compound & symmetry & functional & cell volume per atom [A^3/atom] \\
\hline
Y24Cd2PdSe12S9 & R-3m & ML-r2SCAN+rVV10 & 23.3 \\
Pb2ZrRuO6 & P4mm & ML-r2SCAN+U & 14.0 \\
LaAl₂Ga₃Pt₃ & No. 38 & ML-r2SCAN meta-GGA & 18.0 \\
K₃AgMn₂Cl₉ & No. 164 & ML-r2SCAN+U+rVV10 & 24.9 \\
CaAu₂ZrO₅ & No. 99 & ML-r2SCAN meta-GGA & 14.1 \\
Sr₉ScGa₃Hg₃ & No. 25 & ML-r2SCAN meta-GGA & 35.0 \\
Ca₆CuPt₂Rh & No. 163 & ML-r2SCAN meta-GGA & 26.3 \\
Mg₂Cd₂S₃I₂ & No. 14 & ML-r2SCAN+rVV10 & 26.5 \\